Estimates from a network trained on simulations for real and hypothetical materials (not simulated directly)

tetragonal Pt2PdAg2Ni2La (space group P4/mmm) by ML-r²SCAN => daylight transmission at 10 nm thickness 24.2 %
tetragonal CuCo7FeZnMg (space group P4/mmm) by ML-r²SCAN => daylight transmission at 10 nm thickness 23.5 %
rhombohedral Mg7Cd2 (space group R-3m) by ML-r²SCAN => daylight transmission at 10 nm thickness 18.7 %
monoclinic Y9Te8Au3 (space group C2/m) by ML-r2SCAN+rVV10 => daylight transmission at 10 nm thickness 56.4 %